Calculated results with some random noise added

Compound	Symmetry	Case	Theory	E_C − ε(0/-1) [eV]
alpha-Al2O3	R-3c	1NN complex of an empty Al lattice site with one C atom in place of a host Al atom	approximate HSE06	6.46